# Estimates from a network trained on simulations for real and hypothetical materials (not simulated directly)

Calculations on In6Ga10B2Sb7As11 [R3] with ML-G0W0 with spin-orbit coupling yield an estimated bandgap of 0.60 eV. With ML-r²SCAN, we obtain for the Pt3Pb/AlAs(001) interface an energy per unit interface area of -0.73 J/m2. Calculations on amorphous S-Hf-Ge (12 at.% Hf and 11 at.% Ge, balance S) with ML-r2SCAN with HSE06's shift (remark: a learned potential made the glass; this method failed a lab check) yield an estimated Eg (Tauc) of 2.28 eV. Calculations on PdH2TeO6 [P1, triclinic] with ML-HSE yield an estimated bandgap of 2.75 eV. With ML-r²SCAN, we obtain for amorphous Te-Ge-S (39 at.% Ge and 19 at.% S, balance Te) (remark: a learned potential made the glass) a static dielectric constant ε0 of 20.6. With ML-r2SCAN with HSE06 band edges, we obtain for the Pt5Ga3/N-terminated diamond(110) interface (remark: this method failed a lab check) an n-type Schottky barrier of 2.31 eV. Calculations on the V2C/4H-SiC(0001) interface with ML-r2SCAN with HSE06 band edges (remark: this method failed a lab check) yield an n-type Schottky barrier of 1.27 eV. Calculations on Lu5W2N5 [I4/mmm, tetragonal] with ML-r²SCAN yield a formation energy per atom of -1.51 eV per atom.